Estimated by a model fitted to DFT

compound; method; ideal work of separation (W_sep) [J m-2]
P4/mbm Nb3Si2(111)/C2/m Pt3Si(11-1); surrogate r²SCAN+rVV10; 4.23